Neural-network predictions for known or invented materials

β-Al0.75Ga1.25O3–β-Al0.75In0.5Ga0.75O3 heterointerface on β-AlIn0.5Ga0.5O3(001) by an ML model of a dielectric-dependent hybrid + SOC (remark: this method failed a lab check) => hole barrier from the first layer into the second -0.08 eV
Y2AsTe7 in Cmmm by ML-optB86b-vdW => energy of formation -0.70 eV per atom